Properties predicted by machine learning for real and hypothetical materials (not first-principles results)

According to ML-PBEsol+U, trimanganese tetroxide [No. 227] has a high-frequency dielectric constant of 6.30.
At the ML-DFT-r2SCAN level, the (101) surface of La4InSn2BRu3 [P4/mmm] shows a WF of 3.19 eV.
At the ML-r2SCAN+rVV10 level, a film of P63/mmc NbSe2(0001) on Fd-3m Si(110) (remark: this method failed a lab check) shows a work of interfacial separation of 1.06 J/m^2.
At the ML-r2SCAN+rVV10 level, 1L-antimonene in contact with Sc(10-10) shows an unrelaxed work of separation W_sep of 5.47 J/m^2.
According to ML-r2SCAN+rVV10 with HSE06 band edges, P-3m1 Nd2O3(0001) on Fm-3m K2SnCl6(111) (remark: 4f levels left out) has a hole barrier from Nd2O3 into K2SnCl6 of 1.85 eV.
At the ML-DFT-r2SCAN level, Mg3Re4Mo2N12 [No. 7] shows an estimated band-gap energy of 0.35 eV.
According to ML-DFT-r2SCAN, Sr2Ag3GaAl4 [P-4m2] has a Drude plasma frequency of 5.27 eV.
According to ML-r2SCAN+U on a learned potential's paths, migration of the aluminum vacancy in AlCoTeO6 [No. 149] (ion charge: 3, path: the easiest) has a migration barrier Em of 2.99 eV.
According to ML-DFT-r2SCAN, VPd2 on InGaP2(001) has a specific interfacial energy of -0.05 J/m^2.
At the ML-DFT-r2SCAN level, glassy Bi2O3-doped ZrO2 (4.7 mol% Bi2O3) (remark: a learned potential made the glass) shows a static relative permittivity εr of 24.8.
According to ML-r2SCAN+rVV10, R-3 CaSnF6(01-12) on P42/nmc HgI2(001) (remark: this method failed a lab check) has a work of interfacial separation of 0.19 J/m^2.
At the ML-r2SCAN with HSE06's shift level, glassy S83As9Ge8 (remark: a learned potential made the glass; this method failed a lab check) shows an estimated Eg (Tauc) of 2.39 eV.
According to ML-r2SCAN+U, MnAuF5 [No. 15] (at 300 K) has an isotope-pure lattice thermal conductivity (LTC) of 1.65 W/(m K).
At the ML-DFT-r2SCAN level, the (001) surface of K2Al2H2O3 [C2/m] shows a valence band maximum below the vacuum level of 4.59 eV.
According to ML-r2SCAN+rVV10, a film of Fd-3m Si(100) on C2/m CuNbO3(110) (remark: this method failed a lab check) has a work of interfacial separation of 1.68 J/m^2.
At the ML model of a dielectric-dependent hybrid + SOC level, PbHfO3/KNb0.75Sb0.25O3 on KTaO3(001) (remark: this method failed a lab check) shows an electron barrier from PbHfO3 into KNb0.75Sb0.25O3 of -0.81 eV.
According to ML-DFT-r2SCAN, LiNdSiO4 [No. 62] has an enthalpy of formation of -3.19 eV per atom.
According to ML-DFT-r2SCAN, AgSc2TaTe2O10(100) surface [No. 2] has a valence band maximum below the vacuum level of 5.64 eV.
At the ML-r2SCAN+rVV10 with HSE06 band edges level, a P63/mcm Zr5Ge3(10-10)/Cm ScAl3N4(010) [wurtzite (11-20)] Schottky contact (remark: this method failed a lab check) shows a φBn of 2.00 eV.
At the ML-DD-RSH-CAM level, the point defect Si_Hf in Ca2HfO4 [No. 55] (remark: further charges may be stable) shows an acceptor ionization energy (0/1−) of 5.90 eV.
At the ML-r2SCAN with HSE06 band edges level, the ScCu/Si(111) interface, with interfacial S (remark: this method failed a lab check) shows a φBn of 0.27 eV.
At the ML-DFT-r2SCAN level, SrLaGa2Si4Ag2 [Pm] shows a shear modulus of 38.4 GPa.
According to ML-DFT-r2SCAN, Al15Zn3GaSn2 [No. 123] has a compression modulus of 79 GPa.
According to ML-r2SCAN with HSE06 band edges, the point defect Er_Cd in CdGa4P4S [No. 160] (remark: further charges may be stable; 4f levels left out) has a (1+/0) CTL above the VBM of 2.25 eV.